According to ML-DFT-HSE06, the (101) surface of Mg4Sc2Cu3AsO11 [Pbam] (from the bulk band edges) has an ionisation energy of 5.10 eV.
According to ML-r2SCAN+rVV10, the (010) face of Ca$_2$ZnTe$_3$ [No. 9] (from the bulk band edges) has an ionisation energy of 5.37 eV.
According to ML-r2SCAN+U, the (100) face of CaCrP$_2$O$_7$ [No. 14] (from the bulk band edges) has an ionisation energy of 4.13 eV.
According to ML-DFT-r2SCAN, the (31-1) face of RbTlO [No. 12] (from the bulk band edges) has an ionisation energy of 3.30 eV.
According to ML-DFT-HSE06, the (110) face of Ag$_2$MgSnS$_4$ [No. 31] (from the bulk band edges) has an ionisation energy of 6.24 eV.
According to ML-r2SCAN+rVV10, the (111) face of zirconium tetrabromide (ZrBr$_4$) [No. 13] (from the bulk band edges) has an ionisation energy of 7.38 eV.
At the ML-DFT-HSE06 level, the (001) surface of NaLaTiS4 [P4/nmm] (from the bulk band edges) shows an ionisation energy of 5.58 eV.
At the ML-DFT-HSE06 level, the (021) surface of SmH3 [Cmcm] (from the bulk band edges) (remark: 4f levels left out) shows an ionisation energy of 4.81 eV.
At the ML-DFT-r2SCAN level, the (100) face of LuO(NO$_3$) [No. 39] (from the bulk band edges) shows an ionisation energy of 8.22 eV.
According to ML-DFT-HSE06, the (101) face of SrP$_4$Se$_2$ [No. 62] (from the bulk band edges) has an ionisation energy of 5.50 eV.
At the ML-DFT-HSE06 level, the (11-22) surface of Y6Al2SiS14 [P3] (from the bulk band edges) shows an ionisation energy of 6.56 eV.
At the ML-r2SCAN+U level, the (110) face of betaII-lithium manganese silicate (from the bulk band edges) shows an ionisation energy of 4.77 eV.